{"formula": "a-Ge₄₂P₄₉S₉", "xc": "ML-r2SCAN with HSE06's shift", "remark": "a learned potential made the glass; this method failed a lab check", "predicted optical gap E_opt from Tauc extrapolation [eV]": 0.7}
{"formula": "amorphous Nb50Bi34Co16 oxide", "xc": "ML-r2SCAN with HSE06's shift", "remark": "a learned potential made the glass; this method failed a lab check", "predicted optical gap E_opt from Tauc extrapolation [eV]": 3.8}
{"formula": "a-POxNy (N/(N+O) = 0.64)", "xc": "ML-r2SCAN with HSE06's shift", "remark": "a learned potential made the glass; this method failed a lab check", "predicted optical gap E_opt from Tauc extrapolation [eV]": 5.2}
{"formula": "amorphous Si46Sc10Te44", "xc": "ML-r2SCAN with HSE06's shift", "remark": "a learned potential made the glass; this method failed a lab check", "predicted optical gap E_opt from Tauc extrapolation [eV]": 1.2}
{"formula": "a-Si₀.₅₈B₀.₄₂OxNy (N/(N+O) = 0.1)", "xc": "ML-r2SCAN with HSE06's shift", "remark": "a learned potential made the glass; this method failed a lab check", "predicted optical gap E_opt from Tauc extrapolation [eV]": 6.3}
{"formula": "a-Ti₀.₈₉Bi₀.₁₁O₁.₉₄₅", "xc": "ML-r2SCAN with HSE06's shift", "remark": "a learned potential made the glass; this method failed a lab check", "predicted optical gap E_opt from Tauc extrapolation [eV]": 3.8}
{"formula": "amorphous Si25Ga3Ge3Se69", "xc": "ML-r2SCAN with HSE06's shift", "remark": "a learned potential made the glass; this method failed a lab check", "predicted optical gap E_opt from Tauc extrapolation [eV]": 2.1}
{"formula": "a-Ga₁₀Se₇₄W₁₆", "xc": "ML-r2SCAN with HSE06's shift", "remark": "a learned potential made the glass; this method failed a lab check", "predicted optical gap E_opt from Tauc extrapolation [eV]": 1.5}
{"formula": "amorphous As29Si4Ge67", "xc": "ML-r2SCAN with HSE06's shift", "remark": "a learned potential made the glass; this method failed a lab check", "predicted optical gap E_opt from Tauc extrapolation [eV]": 0.5}
{"formula": "a-Hf₀.₆₅Nb₀.₂₄Al₀.₁₁O₂.₀₆₅", "xc": "ML-r2SCAN with HSE06's shift", "remark": "a learned potential made the glass; this method failed a lab check", "predicted optical gap E_opt from Tauc extrapolation [eV]": 4.4}
{"formula": "a-Ta₀.₃₄Ti₀.₂₉Y₀.₂₃Si₀.₁₄O₂.₀₅₅", "xc": "ML-r2SCAN with HSE06's shift", "remark": "a learned potential made the glass; this method failed a lab check", "predicted optical gap E_opt from Tauc extrapolation [eV]": 4.4}
{"formula": "a-La₀.₆₅Nb₀.₃₁Hf₀.₀₄O₁.₈₃", "xc": "ML-r2SCAN with HSE06's shift", "remark": "a learned potential made the glass; this method failed a lab check", "predicted optical gap E_opt from Tauc extrapolation [eV]": 4.7}
{"formula": "a-Ag₁₉Te₄₃Ti₃₈", "xc": "ML-r2SCAN with HSE06's shift", "remark": "a learned potential made the glass; this method failed a lab check", "predicted optical gap E_opt from Tauc extrapolation [eV]": 1.6}
{"formula": "a-Ta₀.₅₇Ti₀.₂₆Zr₀.₁₇O₂.₂₈₅", "xc": "ML-r2SCAN with HSE06's shift", "remark": "a learned potential made the glass; this method failed a lab check", "predicted optical gap E_opt from Tauc extrapolation [eV]": 4.4}
{"formula": "amorphous Al44Hf37Nb19 oxide", "xc": "ML-r2SCAN with HSE06's shift", "remark": "a learned potential made the glass; this method failed a lab check", "predicted optical gap E_opt from Tauc extrapolation [eV]": 4.4}
{"formula": "a-Nb₀.₄₇Si₀.₂₈Sr₀.₂₅O₁.₉₈₅", "xc": "ML-r2SCAN with HSE06's shift", "remark": "a learned potential made the glass; this method failed a lab check", "predicted optical gap E_opt from Tauc extrapolation [eV]": 4.5}
{"formula": "a-Ge₁₀S₄₀Sb₃₃Se₁₇", "xc": "ML-r2SCAN with HSE06's shift", "remark": "a learned potential made the glass; this method failed a lab check", "predicted optical gap E_opt from Tauc extrapolation [eV]": 1.5}
{"formula": "amorphous Hf57La38Sc5 oxide", "xc": "ML-r2SCAN with HSE06's shift", "remark": "a learned potential made the glass; this method failed a lab check", "predicted optical gap E_opt from Tauc extrapolation [eV]": 5.5}
{"formula": "amorphous Hf78Al22 oxynitride with 21% N", "xc": "ML-r2SCAN with HSE06's shift", "remark": "a learned potential made the glass; this method failed a lab check", "predicted optical gap E_opt from Tauc extrapolation [eV]": 4.0}
{"formula": "amorphous Ta76Ba24 oxynitride with 67% N", "xc": "ML-r2SCAN with HSE06's shift", "remark": "a learned potential made the glass; this method failed a lab check", "predicted optical gap E_opt from Tauc extrapolation [eV]": 3.0}
{"formula": "a-Al₂₁Te₇₉", "xc": "ML-r2SCAN with HSE06's shift", "remark": "a learned potential made the glass; this method failed a lab check", "predicted optical gap E_opt from Tauc extrapolation [eV]": 0.8}
{"formula": "a-Nb₀.₆₁Ta₀.₂₅Zr₀.₁₄O₂.₄₃", "xc": "ML-r2SCAN with HSE06's shift", "remark": "a learned potential made the glass; this method failed a lab check", "predicted optical gap E_opt from Tauc extrapolation [eV]": 4.3}
{"formula": "a-As₁₂Ge₃₈Se₃₂Te₁₈", "xc": "ML-r2SCAN with HSE06's shift", "remark": "a learned potential made the glass; this method failed a lab check", "predicted optical gap E_opt from Tauc extrapolation [eV]": 0.8}
{"formula": "amorphous Ga55Si24W21 oxide", "xc": "ML-r2SCAN with HSE06's shift", "remark": "a learned potential made the glass; this method failed a lab check", "predicted optical gap E_opt from Tauc extrapolation [eV]": 4.5}